Estimates for ideal, clean interfaces

Within surrogate r2SCAN+rVV10, a Ti(101̄1)/rhombohedral Ga₂O₃(101̄1) stack (remark: this method failed a lab check: work of separation) is found to have a work of separation of 4.2 J/m^2.
Within surrogate r2SCAN+rVV10, a PtGe(011)/NbB(111) stack is found to have a work of separation of 3 J/m^2.
Within surrogate r2SCAN+rVV10, a Nb₃Se₄(112̄0)/ThS₂(001) stack (remark: this method failed a lab check: work of separation) is found to have a work of separation of 0.8 J/m^2.
an Al(110)/Y₅Si₃(101̄0) stack was studied in surrogate r2SCAN+rVV10, where its work of separation equals 2.2 J/m^2.
Fd-3m HfMo2(111) on Pa-3 RuTe2(100) was studied in surrogate r2SCAN+rVV10 (remark: this method failed a lab check: work of separation), where its work of separation equals 2.9 J/m^2.
Within surrogate r2SCAN+rVV10, a SrPd₂(100)/Ir(110) stack is found to have a work of separation of 3.4 J/m^2.
a ZrW₂(110)/HfSi(110) stack was studied in surrogate r2SCAN+rVV10, where its work of separation equals 4.7 J/m^2.
Within surrogate r2SCAN+rVV10, P21212 Pd7Se4(010) on P4/mmm MnGa(001) is found to have a work of separation of 3.3 J/m^2.
Within surrogate r2SCAN+rVV10, I4/mcm Co2B(110) on R-3m RbNdO2(0001) (remark: this method failed a lab check: work of separation) is found to have a work of separation of 0.6 J/m^2.
Within surrogate r2SCAN+rVV10, Fm-3m Pt(100) on I4/mmm Ba2ZrO4(110) (remark: this method failed a lab check: work of separation) is found to have a work of separation of 1.6 J/m^2.
a Ga(001)/MoSi₂(001) stack was studied in surrogate r2SCAN+rVV10, where its work of separation equals 1.8 J/m^2.
Within surrogate r2SCAN+rVV10, a Li(110)/KTbS₂(101̄4) stack (remark: this method failed a lab check: work of separation) is found to have a work of separation of 1 J/m^2.
Within surrogate r2SCAN+rVV10, a RbI(100)/AlGaAs₂(100) [zincblende (110)] stack is found to have a work of separation of 0.3 J/m^2.
a Ni₂Si(100)/SrCl₂(110) stack was studied in surrogate r2SCAN+rVV10 (remark: this method failed a lab check: work of separation), where its work of separation equals 0.9 J/m^2.
an Ag(111)/hexagonal Co(101̄1) stack was studied in surrogate r2SCAN+rVV10, where its work of separation equals 2.6 J/m^2.
Within surrogate r2SCAN+rVV10, P-6m2 NbN(10-10) on P63/mmc PdTe(10-10) is found to have a work of separation of 0.4 J/m^2.
Within surrogate r2SCAN+rVV10, a Co₂FeGa(100)/V(100) stack is found to have a work of separation of 5 J/m^2.
a TiS₂(0001)/AlN(0001)A stack was studied in surrogate r2SCAN+rVV10, where its work of separation equals 1.6 J/m^2.
Within surrogate r2SCAN+rVV10, a FeRh(100)/MgAl₂C₂(0001) stack (remark: this method failed a lab check: work of separation) is found to have a work of separation of 2.8 J/m^2.
Within surrogate r2SCAN+rVV10, a V₃S(101)/Cu₃Au(111) stack is found to have a work of separation of 2.8 J/m^2.
a Ti₂N(110)/Nb(110) stack was studied in surrogate r2SCAN+rVV10, where its work of separation equals 3.8 J/m^2.
Within surrogate r2SCAN+rVV10, an AlAs(110)/ZnSiAs₂(101) stack is found to have a work of separation of 0.9 J/m^2.
Within surrogate r2SCAN+rVV10, an YPt₃(100)/YSF(101̄0) stack (remark: this method failed a lab check: work of separation) is found to have a work of separation of 1.5 J/m^2.
Pm-3m HfRu(110) on Fm-3m K2Se(111) was studied in surrogate r2SCAN+rVV10 (remark: this method failed a lab check: work of separation), where its work of separation equals 0.8 J/m^2.